Machine-learning estimates, not calculations

At the surrogate r²SCAN+rVV10 level, orthorhombic Bi₂S₃(100)/orthorhombic Bi₂SiO₅(110) shows an ideal work of separation of 0.44 J/m².
According to surrogate r²SCAN+rVV10, tetragonal AgGaSe₂(110)/tetragonal KInTe₂(110) has an ideal work of separation of 0.78 J/m².
According to surrogate r²SCAN+rVV10, rhombohedral Zr₃O(112̄3)/orthorhombic BaPd(010) has an ideal work of separation of 1.84 J/m².
At the surrogate r²SCAN+rVV10 level, hexagonal GdInO₃(101̄0)/rock-salt LiF(100) shows an ideal work of separation of 0.9 J/m².